Learned estimates of DFT results for possibly hypothetical materials (not first-principles results)

We ran ML-r²SCAN with HSE06's shift on amorphous 83.1HfO2·9.3Al2O3·7.7ZrO2 (remark: a learned potential made the glass; this method failed a lab check) and found that its predicted Tauc gap is 5.47 eV. When SrZr(SO4)3 [R3c] is calculated with ML-r2SCAN, the mean electron effective mass is 5.7 m_e. We ran ML-r2SCAN on a neutral O vacancy in Fr2Hf2O5 [C2/m] (O-rich) and found that its formation energy is 6.12 eV. When Zr4GeSb7 [Pm] is calculated with ML-r2SCAN, the shear modulus is 59 GPa. When MgCu14Si (magnesium copper silicide) [Amm2] is calculated with ML-r2SCAN, the bulk modulus is 149 GPa. When PdBi2 on Si(110) is calculated with ML-r²SCAN with HSE06 band edges (remark: this method failed a lab check), the electron barrier is 0.63 eV. When the Ag(S) defect in Ba2TiS4 (barium titanium sulfide) [Pnma] is calculated with ML-HSE06 (remark: further charges may be stable), the transition level above valence band (+1/0) is 2.29 eV. We ran ML-HSE06 on Sr8Mg3Sn21Se32 (strontium magnesium tin selenide) [Pca21] and found that its predicted band gap is 0.89 eV. When a-Ge42Te39Se19 is calculated with ML-r²SCAN+rVV10 (remark: a learned potential made the glass), the formation energy is -0.01 eV/atom. We ran ML-r2SCAN on the (401) surface of Ti12Mo6C4Se9N3 [Pnnm] and found that its work function is 4.04 eV. When the amorphous SiO2/HfO2 interface modified by an oxide layer of 50 at.% Ge and 50 at.% W on a cation basis is calculated with ML-r2SCAN (remark: a learned potential made the glass; this method failed a lab check; the HfO2 is largely crystalline), the threshold shift is -0.198 V.